Rough figures, taken from calculations and perturbed at random.

In the approximate HSE description of a vacancy of N next to interstitial H in BN (F-43m) (remark: v_N–H_i can rearrange into a lower defect; v_N can rearrange into a lower defect), the pairing energy for neutral pair from neutral constituents (positive if bound) is about 5.5 eV.
Estimated pairing energy for neutral pair from neutral constituents (positive if bound) for Be on the B site adjacent to C on the B site in h-boron nitride (P6₃/mmc, No. 194) (approximate HSE): about 4.78 eV.
For Hf on the Al site adjacent to Mg on the Al site in rhombohedral lanthanum aluminium oxide, the pairing energy for neutral pair from neutral constituents (positive if bound) expected from approximate HSE is about 4.95 eV.
The short answer is that the approximate HSE pairing energy for neutral pair from neutral constituents (positive if bound) for P on the N site adjacent to a Ga-site vacancy in hexagonal gallium mononitride (remark: P_N–v_Ga(0) can rearrange into a lower defect; P_N–v_Ga can rearrange into a lower defect) is 2.3 eV.
Approximate HSE puts the pairing energy for neutral pair from neutral constituents (positive if bound) for F on the O site adjacent to Hf on the Ga site in β-gallium sesquioxide (C2/m, No. 12) at about -0.7 eV.
